Estimated by a model fitted to DFT

Task: estimate the ML-HSE06 hybrid DFT result for a P-on-O substitution next to a S-on-O substitution in rutile SnO$_{2}$ (remark: shallow levels aren't counted).
Answer: transition level above valence band (+3/+1) 1.52 eV

Q: What does estimated r2SCAN meta-GGA give for Be hopping between interstitial positions in 3C-SiC (net charge 0)?
A: The migration barrier is 2.04 eV.

Q: What does ML-estimated HSE06 hybrid DFT give for a Mo-on-Al substitution next to a missing Al atom in B3 AlAs (remark: shallow levels aren't counted)?
A: The transition level above valence band (-2/-3) is 2.04 eV.

Task: estimate the ML-HSE06 hybrid DFT result for a Ge-on-In substitution next to a Nb-on-In substitution in cubic In$_{2}$O$_{3}$.
Answer: binding energy (positive if they attract) (Ge_In(+1) + Nb_In(+2) → Ge_In–Nb_In(+3)) -0.48 eV

Q: What does ML-r2SCAN meta-GGA give for W migration by the interstitial mechanism in Al2O3 (C2/m) (θ-phase, charge +4)?
A: The migration barrier is 1.79 eV.

Task: estimate the estimated HSE06 hybrid DFT result for As on B's site next to W on B's site in cubic BAs (F-43m) (remark: shallow levels aren't counted).
Answer: transition level above valence band (+3/+2) 0.31 eV

Q: What does ML-estimated HSE06 hybrid DFT give for Fe on Al's site next to S on N's site in wurtzite AlN (P63mc)?
A: The binding energy (positive if they attract) (Fe_Al(-1) + S_N(0) → Fe_Al–S_N(-1)) is 0.93 eV.

Q: What does ML-estimated HSE06 hybrid DFT give for an Al-on-Y substitution next to a Cu-on-Y substitution in cubic Y$_{2}$O$_{3}$ (Ia$\bar{3}$) (remark: shallow levels aren't counted)?
A: The transition level below conduction band (-1/-2) is 2.97 eV.

Task: estimate the ML-predicted HSE06 hybrid DFT result for a W-on-Zr substitution next to an interstitial Co atom in monoclinic ZrO$_{2}$.
Answer: binding energy (positive if they attract) (Fermi level at the conduction band's bottom) 0.83 eV

Task: estimate the estimated HSE06 hybrid DFT result for a Cl-on-S substitution next to an interstitial Li atom in 2H-MoS$_{2}$ (P6$_{3}$/mmc) (remark: shallow levels aren't counted).
Answer: transition level above valence band (+1/0) 1.3 eV

Q: What does ML-predicted HSE06 hybrid DFT give for a C-on-Ga substitution next to a Mo-on-Ga substitution in β-Ga$_{2}$O$_{3}$ (remark: shallow levels aren't counted)?
A: The transition level above valence band (+2/+1) is 2.98 eV.

Q: What does ML-estimated HSE06 hybrid DFT give for a Mo-on-Ti substitution next to a S-on-O substitution in rutile TiO$_{2}$ (P4$_{2}$/mnm)?
A: The binding energy (positive if they attract) (Mo_Ti(+2) + S_O(0) → Mo_Ti–S_O(+2)) is 0.06 eV.